Machine-learned estimates follow: all values approximate what the named method would give, and none is a calculation or measurement. Some random noise has been added.

The binding energy (drop in energy from two distant neutral defects to one neutral pair) obtained with surrogate HSE06 for a single Sb atom replacing Ge adjacent to Al on a host lattice site in germanium is 0.9 eV.
Applied to Sc-ended aluminium diboride-type ScB2(0001) coated with Cu(111), with 6.5 atoms/nm² of H at the boundary (remark: not checked against measurements), surrogate r2SCAN gives the separation energy per unit area (after relaxation, impurity kept on the side that minimizes the energy) as 2.2 J/m2.
For the solute segregation energy (energy with the dopant at its preferred interface site less that with it in the semiconductor) of an interstitial Li atom at the buried interface of Mo2B-covered Si(001) (remark: an idealized interface), surrogate r2SCAN yields -0.50 eV.
For an extra O atom between lattice sites bound to a cluster of two Ge substituted next to a vacancy in Si, the trap binding energy (last interstitial only, all species neutral, positive if trapped) at the surrogate HSE06 level of theory is 2.3 eV.
Evaluating the work of adhesion (energy per area to part the interface into relaxed surfaces, leaving the impurity where the energy is lower) for the Ni(111)/ZrSiO4(101) (zircon structure) interface after the addition of 8.5e14 N atoms per square centimetre (remark: this method failed a lab check: a work of adhesion's change between two substrates) with surrogate r2SCAN+rVV10 gives 1.1 J/m².
When one Cr atom in an interstitial position trapped by a complex of one vacancy and two Sb on adjoining lattice sites in silicon is treated with surrogate HSE06, the incremental binding energy (separate cluster and interstitial minus the combined complex, all neutral) is 2.2 eV.
In the surrogate r2SCAN description of the ZrVSi/Ge(110) heterointerface hosting the N-on-Ge substitution (remark: an idealized interface), the segregation energy (negative when the best interface site is more stable than a site inside the semiconductor) is about -4.5 eV.
Result for the 1NN complex of interstitial Al with the Ca_Ge substitutional defect in germanium, surrogate HSE06 level, association energy (energy released on pairing, with all species neutral): 2.53 eV.
Our surrogate r2SCAN estimate of the segregation energy (energy change on moving the dopant from inside the semiconductor to its most stable interface site) for Ga occupying one Si site at an interface site in the Ni3B (relaxed from COD 8102955)/SiGe(110) stack (remark: an idealized interface) is -0.95 eV.
The predicted complex binding energy (sum of the two neutral formation energies minus that of the neutral pair) for a single C atom replacing O next to La occupying one Ce site in fluorite CeO2, using surrogate HSE06, is -0.2 eV.
Surrogate HSE06 | the nearest-neighbour pair of Li at an interstitial site and interstitial Mo in rutile TiO2 (remark: all defects neutral) | pairwise binding energy | 0.8 eV
